PdTi on amorphous Al2O3; ML-DFT-r2SCAN (remark: a learned potential made the glass; this method failed a lab check); gate electrode EWF 4.01 eV
MgZn₂Te₃ (space group #9), V_{Zn} migration, ion charge: 2, path: the easiest; ML-HSE06 on a learned potential's paths; migration energy barrier 1.06 eV
B1 AlN, Ag incorporated on the N sublattice; ML-r2SCAN with HSE06 band edges (remark: further charges may be stable); (+/0) charge transition level above the VBM 2.65 eV
a-Si-Mg-La-O (cation ratio Si:Mg:La = 56:30:14); an ML model of a learned potential; mass density (ρ) 3.16 g/cm3
cubic PbTe(111) deposited on trigonal Ag₂BaS₂(0001); ML-r2SCAN+rVV10 with HSE06 band edges; valence band offset E_v(PbTe) − E_v(Ag₂BaS₂) 0.85 eV
BaZn2O3 (space group Immm), H on O's site; ML-DFT-HSE06 (remark: further charges may be stable); (+/0) charge transition level above the VBM 2.98 eV
NiSO3·5H2O (space group Cm); ML-DFT-HSE06; predicted band-gap energy 5.68 eV
Zn₁₄In₃SiRh₆ (space group #160), (0001) surface; ML-DFT-r2SCAN; surface formation energy 0.97 J/m2
Sc₂RuSnC (space group #123), (113) surface; ML-DFT-r2SCAN; surface formation energy 1.54 J/m2
Cu₂Pb₉Be (space group #63), (001) surface; ML-RPBE; DFT-RPBE adsorption energy E_ads of S -0.32 eV
LaSm2N2 (space group C2/c), (22-1) surface; ML-DFT-r2SCAN; WF 2.54 eV
calcium orthosilicate (Ca₂SiO₄) (space group #8); ML-DFT-HSE06; static ε_r 9.7
monolayer PdSe₂ on an In(101) electrode; ML-r2SCAN+rVV10 with HSE06 band edges (remark: this method failed a lab check); n-SBH 0.61 eV
Pm-3m Ti3AlC(100) on C2/c Y2MoO6(010); ML-r2SCAN+rVV10 (remark: this method failed a lab check); ideal work of separation 2.56 J/m2
Hf2TaWC4 (space group P2/m); ML-DFT-r2SCAN; ω_p 5.57 eV
MgMo2O2(AsO4)2 (space group P1); ML-r2SCAN+U and HSE06; electronic dielectric constant 4.47